indium lanthanum silicide (In2LaSi6) (#187) / ML-DFT-r2SCAN / mean interband ε2 from 800 to 2500 nm: 54
tantalum titanium calcium sulfide (Ta2TiCaS) (#156) / ML-r2SCAN+rVV10 / mean interband ε2 from 800 to 2500 nm: 27
P3Pd2 (#12) / ML-DFT-r2SCAN / mean interband ε2 from 800 to 2500 nm: 18
AgMg7 (P1) / ML-DFT-r2SCAN / mean interband ε2 from 800 to 2500 nm: 70
Mg4GaW intermetallic (#97) / ML-DFT-r2SCAN / mean interband ε2 from 800 to 2500 nm: 31
magnesium iridium phosphide (Mg2Ir6P5) (#139) / ML-DFT-r2SCAN / mean interband ε2 from 800 to 2500 nm: 22
Ba3Zn intermetallic (#139) / ML-DFT-r2SCAN / mean interband ε2 from 800 to 2500 nm: 27
Y2Hf10MgN2O12 (#12) / ML-DFT-r2SCAN / mean interband ε2 from 800 to 2500 nm: 17
Li3Sc3Tl4In3Pd3Au (#139) / ML-DFT-r2SCAN / mean interband ε2 from 800 to 2500 nm: 41
Zr2Nb5Ga intermetallic (#139) / ML-DFT-r2SCAN / mean interband ε2 from 800 to 2500 nm: 61
Ca3Sc6NiAu10 intermetallic (#129) / ML-DFT-r2SCAN / mean interband ε2 from 800 to 2500 nm: 29
Sc8Sb2Te4Pt5Se6 (P-62m) / ML-DFT-r2SCAN / mean interband ε2 from 800 to 2500 nm: 12
SrZn2InSi (I4mm) / ML-DFT-r2SCAN / mean interband ε2 from 800 to 2500 nm: 14
Ba2AgSb4 (P-4m2) / ML-r2SCAN+rVV10 / mean interband ε2 from 800 to 2500 nm: 17
Mg6PdIn (R-3m) / ML-DFT-r2SCAN / mean interband ε2 from 800 to 2500 nm: 46
Zr4MnSnC2 (P-6m2) / ML-DFT-r2SCAN / mean interband ε2 from 800 to 2500 nm: 35